The following values are all machine-learning estimates of the named functional's results, rather than calculations or measurements. Some random noise has been added.

With the ML-estimated r2SCAN functional, the relaxed adhesion energy (work per area to split the interface, minimized over which surface keeps the impurity) for Pd(001) on C-ended WC(0001) (tungsten carbide structure) with 8.0 atoms of Al per square nanometre trapped beneath the film (remark: not checked against measurements) works out to 3.3 J/m².
For a single Ni atom replacing W adjacent to the Pt_i defect in WSe2 (P63/mmc), the ML-estimated HSE06 neutral-pair binding energy (positive when the pair is more stable than its separate neutral parts) is about 2.3 eV.
Here the relaxed work of separation for Cu(111) bonded to orthorhombic perovskite-type NaTaO3(010) with B at a coverage of 0.40 ML in between (remark: not checked against measurements) is given by ML-estimated r2SCAN as 0.87 J/m2.
Note that the ML-estimated r2SCAN relaxed work of adhesion for the Ag(001)/paratellurite-type TeO2(101) junction incorporating 1/3 ML of Mg (remark: not checked against measurements) is 0.3 J/m².
